Estimates, from a fitted model

# ML-estimated coefficient of linear thermal expansion [10⁻⁶/K]; ML-estimated Knoop hardness [GPa]; ML-estimated incompressibility [GPa]; ML-estimated room-temperature thermal conductivity [W/(m K)]; ML-estimated formation enthalpy [eV/atom]
Ho5Si1.35Sb1.65 | 11.4, 4.88, 72, 3.1, -1.0
Mg3WN4 (space group Pmn21) | 6.7, 9.2, 124, 13, -1.0
La0.06Pr1.94MgGe2 | 13.2, 4.36, 68, 5.9, -0.8
ErCsSe2O6 | 22.5, 2.57, 30.8, 1.4, -2.0
WK2O2F4 | 30.0, 1.62, 25.8, 1.1, -2.8
NaCrSi2Se0.6O5.4 | 9.5, 9.4, 103, 3.2, -2.6
Ca2VAs3 | 14.5, 4.01, 54, 1.9, -0.9
Fe2MoB | 8.7, 14.2, 257, 19, -0.24
NbCuCsO4 | 13.0, 5.4, 49.3, 1.8, -2.2
Mg2VHI6O20 | 22.2, 2.98, 30.0, 1.2, -0.9
Mg3(AsO4)2 (magnesium arsenate) | 9.0, 5.8, 82, 4.8, -2.4
VYb2B6HO14 | 6.3, 11.8, 132, 4.7, -2.9
CuNiSiO4 | 9.0, 9.0, 138, 4.4, -2.0
RhInO3 (space group Pnma) | 8.3, 11.2, 208, 6.6, -1.4
ordered Mg0.375Zn0.625O | 5.0, 5.7, 130, 18, -2.3
Nd0.94Pr0.06 | 13.0, 0.52, 32.2, 9, -0.05